Machine-learning estimates, not calculations

monoclinic gallium oxide, (S<sub>O</sub>–Te<sub>O</sub>) defect complex
functional: estimated HSE
association energy ((S<sub>O</sub>-Te<sub>O</sub>) (q = +2) formed from S<sub>O</sub> (q = 0) + Te<sub>O</sub> (q = +2), positive means attraction): 0.87 eV

gallium nitride, (Hf<sub>Ga</sub>–Mg<sub>Ga</sub>) defect complex
functional: surrogate HSE
association energy (neutral defects, positive means attraction): 3.61 eV

4H-silicon carbide, (In<sub>Si</sub>–Mg<sub>Si</sub>) defect complex
functional: surrogate HSE
association energy (E<sub>F</sub> at the VBM, positive means attraction): 0.15 eV

polar orthorhombic hafnium oxide (Pca2<sub>1</sub>), (Y<sub>Hf</sub>–Li<sub>i</sub>) defect complex
functional: ML-estimated HSE
association energy ((Y<sub>Hf</sub>-Li<sub>i</sub>) (q = -2) formed from Y<sub>Hf</sub> (q = -1) + Li<sub>i</sub> (q = -1), positive means attraction): 0.12 eV

m-zirconia, (Nb<sub>Zr</sub>–Mn<sub>i</sub>) defect complex
functional: estimated HSE
association energy (E<sub>F</sub> at midgap, positive means attraction): -0.03 eV

aluminum nitride, (W<sub>Al</sub>–V<sub>Al</sub>) defect complex
functional: surrogate HSE
remark: shallow levels aren't counted
(0/-) thermodynamic transition level above the valence band edge: 2.97 eV

silicon, (Cl<sub>i</sub>–Co<sub>i</sub>) defect complex
functional: ML-HSE
association energy ((Cl<sub>i</sub>-Co<sub>i</sub>) (q = +1) formed from Cl<sub>i</sub> (q = 0) + Co<sub>i</sub> (q = +1), positive means attraction): 0.5 eV

C (Fd-3m), Cu migration by the interstitial mechanism, diamond-cubic, charge +2
functional: ML-predicted HSE
migration barrier: 0.73 eV